Rough figures, taken from calculations and perturbed at random

At the approximate HSE06 level, the N_O-Si_Sc complex in bixbyite Sc2O3 shows an energy released by the reaction N_O(-1) + Si_Sc(-1) → N_O–Si_Sc(-2) of 0.68 eV.
At the approximate HSE06 level, a complex of calcium on the zirconium site and niobium at a zirconium site in m-ZrO2 shows a charge-conserving binding energy for Ca_Zr(-2) + Nb_Zr(-1) → Ca_Zr–Nb_Zr(-3) of -0.26 eV.
At the approximate HSE06 level, the C_N-Ti_Si complex in beta-Si3N4 shows an association energy for C_N(-1) + Ti_Si(0) → C_N–Ti_Si(-1) of -0.02 eV.
At the approximate HSE06 level, the nearest-neighbour pair of Sb at a site normally held by Sn and the Ta_Sn substitutional defect in rutile SnO2 (P42/mnm) shows a binding energy of the pair in charge state +2 of -0.44 eV.
At the approximate HSE06 level, the P_Si-V_Si complex in zinc-blende SiC (remark: P_Si–v_Si can rearrange into a lower defect; v_Si can rearrange into a lower defect) shows a neutral-state association energy of 1.43 eV.
At the approximate HSE06 level, Ti on Hf's site next to Zr on Hf's site in m-HfO2 shows a binding energy associated with Ti_Hf(-2) + Zr_Hf(0) → Ti_Hf–Zr_Hf(-2) of 0.13 eV.
According to approximate HSE06, a nearest-neighbor pair of Y at a Zr site and a N atom occupying an O site in zircon-type ZrSiO4 has a binding energy of the neutral pair of 1.74 eV.
At the approximate HSE06 level, the Hf_In-Li_Zn pair in InGaZnO4 (P2/m) (an ordered alloy) shows a binding energy of the pair in charge state +1 of -0.1 eV.
At the approximate HSE06 level, Si occupying one C site with a single S atom replacing C as its nearest neighbour in diamond (C) shows an energy gain upon S_C(-1) + Si_C(0) → S_C–Si_C(-1) of -0.05 eV.
According to approximate HSE06, the As_Si-Pt_Si pair in silicon has a Fermi-level-dependent binding energy at the valence band's top of 0.24 eV.
At the approximate HSE06 level, a nearest-neighbor pair of a H atom at an interstitial site and a H interstitial in CaF2 (Fm-3m) shows a E_B (neutral) of 4.39 eV.
According to approximate HSE06, the C_Al-N_O complex in alpha-Al2O3 has a pair binding energy (C_Al(-1) + N_O(-1) → C_Al–N_O(-2)) of 1.73 eV.
At the approximate HSE06 level, a complex of a B atom occupying a Ga site and Se in place of one As atom in zinc-blende GaAs shows an equilibrium binding energy at mid-gap of 0.4 eV.
At the approximate HSE06 level, a Ga_Si substitution next to a Ge_Si substitution in α-quartz SiO2 shows a binding energy (positive if they attract) (between neutral defects) of -0.05 eV.
According to approximate HSE06, substitutional nitrogen on the oxygen sublattice next to a vacancy on the oxygen site in bixbyite Y2O3 has a charge-conserving binding energy for N_O(+2) + v_O(+2) → N_O–v_O(+4) of -0.56 eV.
According to approximate HSE06, Al substituting for Hf and Mg occupying one Hf site side by side in HfZrO4 (Pc) (an ordered alloy) has an energy gain upon Al_Hf(-1) + Mg_Hf(-2) → Al_Hf–Mg_Hf(-3) of -0.1 eV.